Estimates for ideal, clean interfaces

ML-predicted r2SCAN+rVV10 predicts that orthorhombic InPO4(011) grown on orthorhombic Ge2ON2(110) has a work of separation of 1.47 J/m².
ML-predicted r2SCAN+rVV10 predicts that trirutile ZnSb2O6(100) grown on rhombohedral KLaTe2(10-14) has a work of separation of 1.09 J/m².
ML-predicted r2SCAN+rVV10 gives monoclinic MoO2(010) grown on bcc Li(110) a work of separation of 2.43 J/m².
ML-predicted r2SCAN+rVV10 predicts that tetragonal Ti5Se4(100) grown on trigonal TiSe2(0001) has a work of separation of 0.42 J/m².